- Si3Ni3Ge12Au4O (C2/m): ML-HSE06 estimated VBM–CBM gap 0.00 eV
- InHf3O (#221): ML-HSE06 estimated VBM–CBM gap 0.00 eV
- ordered Cs0.5Rb1.5SeHI (#160): ML-HSE06 estimated VBM–CBM gap 4.14 eV
- Ba6SbTe4 (Cmcm): ML-HSE06 estimated VBM–CBM gap 0.00 eV
- gallium oxychloride (#129): ML-HSE06 estimated VBM–CBM gap 4.82 eV
- GaSiAsSe (#5): ML-HSE06 estimated VBM–CBM gap 1.68 eV
- In2GaAlP4 (Pc): ML-HSE06 estimated VBM–CBM gap 2.21 eV
- GaTiCuSe3 (#122): ML-HSE06 estimated VBM–CBM gap 1.32 eV
- RbCrUO9N (#14): ML-HSE06 estimated VBM–CBM gap 3.99 eV
- Mg3Sr6O14 (#143): ML-HSE06 estimated VBM–CBM gap 4.40 eV
- GaLuF6 (#225): ML-HSE06 estimated VBM–CBM gap 8.95 eV
- Pt4Pd2Be24Hf3 (#3): ML-HSE06 estimated VBM–CBM gap 0.00 eV
- Os4EuCa3O14 (#44): ML-HSE06 estimated VBM–CBM gap 0.05 eV
- Pt24MoTaHf6Pb8 (#146): ML-HSE06 estimated VBM–CBM gap 0.00 eV
- TeCNBr (#156): ML-HSE06 estimated VBM–CBM gap 2.25 eV
- InPrBa2Te5 (#36): ML-HSE06 (remark: 4f levels left out) estimated VBM–CBM gap 1.29 eV
- ReAl31O48 (#146): ML-HSE06 estimated VBM–CBM gap 2.28 eV
- Sn2CdS3 (#62): ML-G0W0 with spin-orbit coupling estimated VBM–CBM gap 1.69 eV
- Mg2Ca7Sb2Te6 (#166): ML-HSE06 estimated VBM–CBM gap 1.68 eV
- AgNbF6 (Fm-3m): ML-HSE06 estimated VBM–CBM gap 4.64 eV
- AgCaSrBO4 (#165): an ML model of an optimally tuned hybrid with spin-orbit coupling estimated VBM–CBM gap 4.58 eV
- Pd3Sr2GeSb4 (#115): ML-HSE06 estimated VBM–CBM gap 0.00 eV
- InCu3Se2 (#139): ML-HSE06 estimated VBM–CBM gap 0.00 eV
- GaTe9 (#8): ML-HSE06 estimated VBM–CBM gap 0.04 eV